crystal  space group  system  method  remark  result
BaSi6 on top of Si(111), with segregated Y  -  -  ML-r2SCAN with HSE06 band edges  this method failed a lab check  n-type barrier height 0.37 eV
InxAl1−xP (x = 0.8125)–AlxGa1−xAs (x = 0.5) heterointerface (substrate: In0.125Al0.875As(001))  -  -  ML-HSE06 + SOC  this method failed a lab check  hole barrier from In0.8125Al0.1875P into Al0.5Ga0.5As -0.27 eV
Mg4P2Se  I-42d, No. 122  -  ML-r2SCAN and r2SCAN+rVV10  -  optical permittivity ε_opt 6.46
amorphous La62Zr23Ti15 oxide  -  -  ML-r2SCAN  a learned potential made the glass  static dielectric constant 24.9
a-ZrO2 with a VTa metal gate  -  -  ML-r2SCAN  a learned potential made the glass; this method failed a lab check  effective work function 3.90 eV
aluminum containing dissolved bromine at 800 kelvin  -  -  ML-r2SCAN  -  grain-boundary segregation free energy ΔG_seg -1.60 eV
Cd3VS4  Pm-3m, No. 221  -  ML-r2SCAN+rVV10  without LO-TO splitting  highest phonon wavenumber at q = 0 (without LO–TO splitting) 249 cm^-1
strontium titanium oxide  Pm-3m, No. 221  H interstitial defect (H(i))  an ML model of the study of a defect (r2SCAN, against HSE06's band edges)  further charges may be stable  ΔHf of the defect at EF = E_VBM + Eg/2 in its most favorable growth limit 0.45 eV
a-HfO2 with a crystalline Cr3TiN4 metal gate, with 4.5 O/nm² at the interface  -  -  ML-r2SCAN  a learned potential made the glass; this method failed a lab check  effective work function 5.17 eV
Sr2PdCo7  P-4m2  -  ML-r2SCAN  -  predicted VBM–CBM gap 0.00 eV
MgSc2S4(110) covered by La2BiO2(103)  -  -  ML-r2SCAN+rVV10 with HSE06 band edges  this method failed a lab check  n-type barrier height 0.21 eV
C10H15ClN4O2S  P-1, No. 2  -  ML-r2SCAN+rVV10  -  formation energy from the elements -0.23 eV atom⁻¹